Machine-learning estimates, not calculations

We ran ML-predicted r2SCAN on I(i) migration in yttrium oxyfluoride (space group R-3m) (rhombohedral, q=+1) and found that its migration barrier is 1.32 eV.